Surrogate-model predictions

ML-HSE gives the Ca–N complex (Ca(Ge)–N(O)) in α-quartz germanium dioxide (remark: shallow levels aren't counted) a (+1/0) donor level above the valence band of 2.34 eV.
ML-estimated HSE predicts that B on Hf's site next to Si on Hf's site in monoclinic HfO2 (P21/c) (remark: shallow levels aren't counted) has a (+3/+2) triple donor level above the valence band of 0.09 eV.
ML-HSE gives the W–K complex (W(Al)–K(i)) in alpha-alumina (R-3c) (remark: shallow levels aren't counted) a (0/-1) acceptor level above the valence band of 6.72 eV.
surrogate HSE predicts that the S–Te complex (S(O)–Te(O)) in cubic yttrium oxide (Ia-3) (remark: shallow levels aren't counted) has a (+6/+4) transition level above the valence band of 0.39 eV.
surrogate HSE predicts that Be on C's site next to S on C's site in 4H-SiC (P63mc) (remark: shallow levels aren't counted) has a (+2/+1) double donor level above the valence band of 0.2 eV.
ML-HSE predicts that the Cr–Li complex (Cr(i)–Li(i)) in alpha-quartz silica (P3_221) (remark: shallow levels aren't counted) has a (+2/+1) double donor level above the valence band of 3.39 eV.
surrogate HSE predicts that the Cu–Hf complex (Cu(Ga)–Hf(Ga)) in beta-gallium oxide (remark: shallow levels aren't counted) has a (+2/+1) double donor level above the valence band of 0.24 eV.
ML-predicted HSE predicts that Ca on Ga's site next to Sc on Ga's site in wurtzite GaN (P63mc) (remark: shallow levels aren't counted) has a (+1/0) donor level above the valence band of 0.07 eV.
surrogate HSE predicts that the C–Na complex (C(O)–Na(Zn)) in ZnO (zinc oxide) (remark: shallow levels aren't counted) has a (+5/+4) transition level above the valence band of 0.44 eV.
ML-estimated HSE predicts that Te on C's site next to Te on C's site in C (Fd-3m) (remark: shallow levels aren't counted) has a (0/-1) acceptor level above the valence band of 4.98 eV.
ML-estimated HSE predicts that a B substitutional next to vanadium in an interstitial position in Si (silicon) (remark: shallow levels aren't counted) has a (+1/0) donor level above the valence band of 0.83 eV.
ML-predicted HSE predicts that the Al–Si complex (Al(Zr)–Si(O)) in baddeleyite (zirconia) (remark: shallow levels aren't counted) has a (+1/-1) transition level above the valence band of 3.47 eV.